Estimates, from a fitted model

# ML-estimated bandgap [eV]
lead tin selenide PbSn$_6$Se$_{10}$ | 0.77
Mg$_{0.5}$Hg$_{0.5}$Sb$_2$S$_4$ | 1.6
Cd4P1.88As0.12I3 | 2.1
Bi$_{0.1}$Sb$_{1.9}$Te$_2$S | 0.42
orthorhombic I$_3$MnTl$_2$ [Pnnm, #58] | 2.8
Eu0.3Mg0.7Ga2Te4 | 1.3
Cs$_2$Pb$_3$Ge$_5$O$_{14}$ | 3.8
Cs2Ag2GeTe4 | 1.3
Rb1.8Cu0.2Cd5As4 | 0.58
ScTeBr | 1.5
barium strontium arsenide BaSr$_2$As$_2$ | 1.6
yttrium calcium gallium oxide Y$_{2.92}$Ca$_{0.08}$GaO$_6$ | 5.5
rubidium calcium iodide RbCaI$_3$ | 5.0
aluminum indium phosphide Al$_{0.8}$In$_{0.2}$P | 2.4
LaVSe$_2$O$_8$ | 2.8
BaGeINO | 3.4